Learned estimates of DFT results for real and hypothetical materials (not calculations)

Sr12Pu3Mg4Nb2N18 (120) surface (P21/c, monoclinic) by ML-r²SCAN → surface energy 0.95 J/m2
Ti15Si14H2Rh (Cm) by ML-r²SCAN → shear modulus 105 GPa